1. CaMn14Co2Sn7As16 in P1: ML-HSE06 with spin-orbit coupling predicted VBM–CBM gap 0.00 eV
2. La4Fe2Pd in #122: ML-r2SCAN rigidity modulus 11.6 GPa
3. TaSiSnBO8 in #92, for T = 300 K: ML-r2SCAN isotope-pure lattice thermal conductivity (LTC) 8.9 W/(m·K)
4. KSbO3/BaHf0.75Sn0.25O3 on AgNbO3(001): an ML model of a dielectric-dependent hybrid+SOC (remark: this method failed a lab check) conduction band offset ΔEc (positive if lower in KSbO3) 3.95 eV
5. LaGd3S6 in #11, La on the Gd site (La_{Gd}), under the most favorable growth conditions for the defect: ML-r2SCAN+rVV10 with HSE06 band edges (remark: further charges may be stable) formation energy with the Fermi level at midgap 0.14 eV
6. Ga0.3125Al0.6875P/GaSb0.125As0.875 heterostructure on GaAs(001): ML-HSE06+SOC (remark: this method failed a lab check) valence band offset ΔEv (positive if lower in GaAs0.875Sb0.125) -0.95 eV
7. Ag3BSe4 in #31: ML-vdW-DF3-opt2 enthalpy of formation -0.03 eV atom⁻¹
8. HfSi2O6 in C2/c: ML-PBEsol enthalpy of formation -3.08 eV atom⁻¹
9. K3BS3 in #176: ML-HSE06 predicted VBM–CBM gap 3.53 eV
10. monolayer PtSe2 contacted by Tl(10-10): ML-r2SCAN+rVV10 energy per unit area to separate the interface into unrelaxed slabs 0.53 J/m²
11. InGaSeS in #156, Ga self-interstitial (Ga_{i}): ML-HSE06 (remark: further charges may be stable) charge-state transition level (+/0) referenced to the VBM 1.52 eV
12. Mg3InIr5(001) in #65: ML-r2SCAN surface energy 1.80 J/m²
13. MgCN in I41/amd, (101) surface, from the bulk band edges: ML-r2SCAN ionization potential 3.94 eV
14. CsRbF2 in #4: ML-r2SCAN average electron effective mass 0.47 m₀
15. Nb3Cu2Pb2 in #65: ML-r2SCAN plasma frequency ωp 4.19 eV
16. MgMn3CrO8 in #8: ML-r2SCAN+U bulk modulus K 139 GPa